compound, symmetry, functional, Poisson's ratio ν
Zr5Ru6Hf, Cmmm, ML-r2SCAN, 0.294